ML-r2SCAN predicts that K<sub>2</sub>ZrIn (space group #225) has an intraband plasma frequency of 2.69 eV.

ML-HSE06 gives Lu<sub>3</sub>CrAg<sub>4</sub>O<sub>16</sub> (space group #2) an electronic dielectric constant of 6.42.

ML-PBEsol predicts that Ba<sub>3</sub>PdCd<sub>3</sub> (space group #44) has a predicted band-gap energy of 0.00 eV.

ML-r2SCAN gives the (103) face of LaY<sub>3</sub>B<sub>24</sub> (space group #47) a workfunction of 3.98 eV.

an ML model of the study of a defect (r²SCAN, against HSE06's band edges) predicts that an interstitial F atom (F<sub>i</sub>) in Cd<sub>2</sub>OTe (space group #122) (remark: further charges may be stable) has a defect formation energy for a midgap Fermi level, minimized over the allowed atomic chemical potentials of 0.53 eV.

ML-r²SCAN+rVV10 with HSE06 band edges gives Ti<sub>2</sub>AlN (0001)/Ag<sub>3</sub>AsS<sub>4</sub> (110) (remark: this method failed a lab check) an n-type SBH of 0.80 eV.

ML-r2SCAN predicts that BaSc<sub>2</sub>Ge<sub>3</sub>O<sub>10</sub> (space group #11) (remark: without LO-TO splitting) has a highest Γ-point phonon frequency of 885 cm⁻¹.

ML-HSE06 + SOC gives the AlSb/GaAs<sub>0.625</sub>Sb<sub>0.375</sub> heterojunction (substrate: InP(001)) (remark: this method failed a lab check) a valence-band offset (first layer minus the second layer) of 0.04 eV.

ML-r²SCAN+rVV10 predicts that Ir(111) on MoO2(−101) (tugarinovite structure) (remark: this method failed a lab check) has an interfacial work of separation of 1.63 J/m^2.

ML-r²SCAN+rVV10 gives amorphous Zr47Ta28Al17Y8 oxide (remark: a learned potential made the glass) a formation energy per atom of -3.42 eV atom⁻¹.

ML-r²SCAN+rVV10 predicts that the Pb (001)–SnO2-ended cubic perovskite-structured BaSnO<sub>3</sub> (001) interface (remark: this method failed a lab check) has an interfacial work of separation of 0.86 J/m^2.

ML-r²SCAN with hybrid band edges predicts that amorphous B0.6La0.4O0.91N0.39 on monolayer MoTe2 (remark: a learned potential made the glass; this method failed a lab check) has a ΔE<sub>c</sub> (insulator relative to the semiconductor) of 2.55 eV.

ML-HSE06 predicts that the (112) face of CaPt<sub>4</sub>P<sub>6</sub> (space group #15) (from the bulk band edges) has a VBM depth below vacuum of 5.09 eV.

ML-r²SCAN+rVV10 predicts that a-Hf–Ti–O (25 at.% Hf, 8.3 at.% Ti and 66.7 at.% O) (remark: a learned potential made the glass) has a mass density of 8.24 g/cm^3.

ML-r²SCAN+rVV10 predicts that a-SbTeSeS (atomic ratio Sb:Te:Se:S = 75:13:4:8) (remark: a learned potential made the glass) has a mass density of 5.87 g/cm^3.

ML-r2SCAN predicts that Zr<sub>6</sub>Ti<sub>9</sub>Co<sub>20</sub>Cu<sub>3</sub>O<sub>2</sub> (space group #166) has an intraband plasma frequency of 1.86 eV.